At the ML-r2SCAN+rVV10 level, the B-terminated ReB2(0001) (rhenium diboride structure)–W(110) interface (remark: this method failed a lab check) shows an interfacial cleavage energy of 4.86 J/m².
According to ML-r2SCAN+rVV10, the W2B(101) (CuAl2 structure)–Ta(110) interface (remark: this method failed a lab check) has an interfacial cleavage energy of 5.46 J/m².
At the ML-r2SCAN+rVV10 level, the TiSi(001) (FeB structure)–Sc(0001) interface (remark: this method failed a lab check) shows an interfacial cleavage energy of 3.07 J/m².
At the ML-r2SCAN+rVV10 level, Pd(001) on TiC(001) (rock salt structure) (remark: this method failed a lab check) shows an interfacial cleavage energy of 3.29 J/m².
According to ML-r2SCAN+rVV10, the BaO(001) (rock salt structure)–Au(111) interface (remark: this method failed a lab check) has an interfacial cleavage energy of 0.80 J/m².
According to ML-r2SCAN+rVV10, the SiO2(111) (α-cristobalite structure)–Cu(001) interface (remark: this method failed a lab check) has an interfacial cleavage energy of 0.74 J/m².
According to ML-r2SCAN+rVV10, the YTaO4(010) (M′-fergusonite structure)–Mg(0001) interface (remark: this method failed a lab check) has an interfacial cleavage energy of 0.56 J/m².
At the ML-r2SCAN+rVV10 level, Ag(001) on RhSi(001) (FeSi structure) (remark: this method failed a lab check) shows an interfacial cleavage energy of 2.09 J/m².
At the ML-r2SCAN+rVV10 level, the Mo5Si3(101) (W5Si3 structure)–Ta(110) interface (remark: this method failed a lab check) shows an interfacial cleavage energy of 4.90 J/m².
At the ML-r2SCAN+rVV10 level, TiN(001) on Si3N4(0001) (β-silicon nitride structure) (remark: this method failed a lab check) shows an interfacial cleavage energy of 1.84 J/m².
According to ML-r2SCAN+rVV10, the TiSi2(111) (C49 structure)–Ti(0001) interface (remark: this method failed a lab check) has an interfacial cleavage energy of 4.20 J/m².
According to ML-r2SCAN+rVV10, Ir(111) on NbSi2(0001) (C40 structure) (remark: this method failed a lab check) has an interfacial cleavage energy of 5.44 J/m².
According to ML-r2SCAN+rVV10, the MgF2(110) (rutile structure)–Ir(001) interface (remark: this method failed a lab check) has an interfacial cleavage energy of 0.68 J/m².
At the ML-r2SCAN+rVV10 level, the ZnO(11−20) (wurtzite structure)–Cd(0001) interface (remark: this method failed a lab check) shows an interfacial cleavage energy of 0.85 J/m².
At the ML-r2SCAN+rVV10 level, the Hf-terminated HfB2(0001) (aluminium diboride structure)–Pt(001) interface (remark: this method failed a lab check) shows an interfacial cleavage energy of 6.35 J/m².
At the ML-r2SCAN+rVV10 level, Cu(001) on NaF(001) (rock salt structure) (remark: this method failed a lab check) shows an interfacial cleavage energy of 0.38 J/m².